Estimates, from a fitted model

Ge2Os sample notes — ML-estimated bandgap should be 0.34 eV.
Property summary for InAs0.92V0.08: ML-estimated band gap, 0.22 eV.
Typical ML-estimated band gap energy of AlCdIn0.9O4Tm0.1: 3.6 eV